- W (wolfram) (Pm-3n, #223), isolated Al impurity: ML-r2SCAN heat of solution ΔH_sol from the pure element 0.0 eV
- Co (cobalt metal) (P63/mmc, #194), isolated Sr impurity: ML-r2SCAN heat of solution ΔH_sol from the pure element 4.6 eV
- Ti (titanium) (P63/mmc, #194), isolated Zr impurity: ML-r2SCAN heat of solution ΔH_sol from the pure element 0.3 eV
- fcc palladium, isolated Ru impurity: ML-r2SCAN heat of solution ΔH_sol from the pure element 0.5 eV
- fcc copper, isolated Ni impurity: ML-r2SCAN heat of solution ΔH_sol from the pure element 0.1 eV
- Al (Fm-3m), dilute V solute: ML-r2SCAN heat of solution ΔH_sol from the pure element -0.7 eV
- P (elemental phosphorus) (Cmce, #64), isolated Ag impurity: ML-r2SCAN+rVV10 heat of solution ΔH_sol from the pure element 1.3 eV
- Re (rhenium) (P63/mmc, #194), isolated Cr impurity: ML-r2SCAN heat of solution ΔH_sol from the pure element 0.1 eV
- Ag (metallic silver) (Fm-3m, #225), isolated Se impurity: ML-r2SCAN heat of solution ΔH_sol from the pure element 0.1 eV
- Rh (Fm-3m), dilute Si solute: ML-r2SCAN heat of solution ΔH_sol from the pure element -1.6 eV
- Te (tellurium) (Fd-3m, #227), isolated Sn impurity: ML-r2SCAN heat of solution ΔH_sol from the pure element -0.4 eV